Crystal; Symmetry; Theory; Predicted E_gap [eV]
orthorhombic IrFe5P3; Cmcm, orthorhombic; ML-r2SCAN; 0.00